Estimates, from a fitted model

# ML-estimated band gap [eV]; ML-estimated ion-clamped dielectric constant
Mn0.75Ge0.25O2 = 1.5, 7.0
KLaSnO4 = 4.5, 3.66
La2PtO4 (No. 139) = 1.2, 6.1
ordered Al0.5In0.5Sb = 1.1, 11.8
Mg4In4GeSe12 = 2.1, 5.9
Cs2SnI3.2Br2.8 (Fm-3m) = 1.6, 4.09
(NH4)2SnBr6 = 2.9, 3.20
FeCoMo3O8 = 1.1, 6.0